Values estimated by a neural network for real and hypothetical materials (not simulated directly)

Cs2PdBr6 (cesium hexabromopalladate(IV)) [C2, #5] by ML-DFT-HSE06 → electronic permittivity 4.4
TlLi3K4P8Se24 [P3m1, #156] by ML-DFT-HSE06 → predicted band gap 1.9 eV
W2MoCo3N6(31-1) surface [C2/m, #12] by ML-DFT-r2SCAN → work function 4.4 eV
AgCo(SeO3)2 [R3] by ML-r²SCAN+U → hole mass 6 m_e
a-Al2O3–Y2O3 (78 mol% Al2O3, 22 mol% Y2O3) by an ML model of a learned potential → density 3.5 g/cm³
a-(Ta2O5)0.51(Bi2O3)0.4(Al2O3)0.09 by ML-r²SCAN with HSE06's shift (remark: a learned potential made the glass; this method failed a lab check) → predicted Tauc gap 4.1 eV
a-(Ga2O3)0.338(ZnO)0.302(SnO2)0.259(Al2O3)0.101 by ML-r²SCAN+rVV10 (remark: a learned potential made the glass) → Young's modulus 119 GPa
Mg2S2I3 [P-1, #2] by ML-DFT-r2SCAN → shear modulus 6 GPa